Estimates, from a fitted model

For each compound: ML-estimated formation enthalpy [eV/atom]; ML-estimated shear modulus [GPa]; ML-estimated bulk modulus [GPa]; ML-estimated total thermal conductivity [W/(cm K)]
Ga2GeO5, -2.16, 66, 130, 0.063
Pr2CaO4, -3.56, 57, 110, 0.0211
CrSO5, -1.73, 46.2, 53, 0.066
K9ScZr3F24, -3.65, 17.1, 31, 0.0134
CdTeO4 (cadmium tellurate), -1.27, 43.8, 120, 0.062
BeV2 (C2/c, #15), -0.12, 76, 160, 0.265
Rb3As2Cl9, -1.43, 8.0, 14, 0.0057
Mg2.9Zn0.1Sb2, -0.48, 15.6, 40, 0.0152
Ca2P, -1.08, 27.9, 49, 0.0345
Mn11Ir2, -0.15, 87, 130, 0.118
YRhBr6, -1.35, 8.7, 14, 0.0079
NdGa3 (Pm-3m), -0.60, 39.4, 70, 0.302
HfSi0.4Zn2.6, -0.39, 68, 110, 0.196
GeAl4Te7, -0.55, 13.7, 25, 0.0115
ZrF2, -3.28, 41.9, 80, 0.070
CuPt2, -0.07, 74, 230, 0.65
FeTaSe4, -0.67, 23.8, 42, 0.0351
Eu2Hf2O7 (europium hafnate), -3.71, 93, 180, 0.0276
CaAlSnO4F, -3.01, 61, 120, 0.0411
Sr3Fe7GeO15, -2.12, 39.6, 100, 0.0312
Ga4Fe, -0.17, 64, 90, 0.126
FeH2SeO5, -1.13, 24.7, 45, 0.0287
CuBi3, 0.05, 12.5, 39, 0.118
Lu2Fe2O5, -2.78, 57, 140, 0.0339